At the ML-r2SCAN+rVV10 with HSE06 band edges level, Os(0001) on Mg2SiO4(100) (olivine structure) shows an E_c − E_F at the interface of 3.66 eV. According to ML-r2SCAN+rVV10 with HSE06 band edges, single-layer ZrSe2 supported on TiSe2 (remark: this method failed a lab check) has an E_c − E_F at the interface of 0.54 eV. At the ML-DFT (r2SCAN) level, Ru10Nb3Ta2Li5 [Fm-3m] shows a room-temperature resistivity of 15.3 μΩ cm. At the ML-DFT (r2SCAN) level, AgOs on amorphous HfO2 (remark: a learned potential made the glass; this method failed a lab check) shows an effective work function of 4.00 eV. At the ML-r2SCAN with hybrid band edges level, Si with an a-Ge0.8Hf0.2O2.4 overlayer (remark: a learned potential made the glass; this method failed a lab check) shows an electron injection barrier of 0.90 eV. At the ML-r2SCAN+rVV10 level, Ag(111) on top of Al-terminated Ti2AlC(0001) (211 MAX type) (remark: this method failed a lab check) shows an interfacial cleavage energy of 2.35 J m-2. At the ML-r2SCAN+rVV10 with HSE06 band edges level, Im-3m Li(110) on F-43m BN(110) (remark: this method failed a lab check) shows an E_c − E_F at the interface of 2.41 eV. According to ML-DFT (r2SCAN), Zn2In4GaCu [Cmmm] has an incompressibility of 59 GPa. According to ML-HSE06+SOC, In0.125Al0.6875Ga0.1875N/GaN on AlN(0001) (remark: this method failed a lab check) has a CBM of the second layer relative to the first layer of -0.33 eV. At the ML-HSE06+SOC level, Al0.9375Ga0.0625As0.6875P0.3125/In0.0625Al0.9375P on AlP(001) (remark: this method failed a lab check) shows a VBM of the first layer relative to the second layer of 0.50 eV. At the ML-hybrid DFT (HSE06) level, OsRb2Br6 [I4/mmm] shows an ε_inf of 3.77. At the ML-r2SCAN+rVV10 level, a β-Co(110)/hexagonal AlN(10-10) stack (remark: this method failed a lab check) shows a work of separation (WoS) of 2.55 J m-2. At the ML-r2SCAN+rVV10 level, single-layer PbI2 supported on Ag(100) shows an ideal work of separation (unrelaxed) of 0.40 J m-2. According to ML-r2SCAN+rVV10 with HSE06 band edges, interstitial Ni in Ag2SnSSe2 [P21/c] (in the growth that favours it most) (remark: further charges may be stable) has a formation energy for E_F in the middle of the band gap of 1.18 eV. According to ML-r2SCAN+D3, a-Ga24Ge28Te48 (remark: a learned potential made the glass) has an estimated gap without tail states of 1.19 eV. At the ML-r2SCAN+rVV10 with HSE06 band edges level, Ag(111) on top of BaF2(110) (fluorite type) shows an E_c − E_F at the interface of 4.21 eV.